Estimated by a model fitted to DFT

Crystal  Symmetry  System  Theory  Result
quartz (SiO₂)  P3₂21  phosphorus–arsenic defect pair (PO–AsSi)  surrogate HSE06 hybrid DFT  binding energy Eb (positive = bound) for Fermi energy at mid-gap 3.09 eV
HfZrO4  Pc  Ca on Zr's site next to Ta on Zr's site, an ordered alloy  estimated HSE06 hybrid DFT  binding energy Eb (positive = bound) for Ca_Zr⁻² + Ta_Zr⁻¹ -> (Ca_Zr–Ta_Zr)⁻³ -0.19 eV
zinc-blende GaP  F-43m  S on P's site next to interstitial Cl  estimated HSE06 hybrid DFT  binding energy Eb (positive = bound) for Fermi energy at the valence band edge -0.24 eV
CuAu-type InGaAs₂  -  scandium–barium defect pair (ScIn–BaIn), alloy in an ordered configuration  surrogate HSE06 hybrid DFT  binding energy Eb (positive = bound) for neutral defects 0.1 eV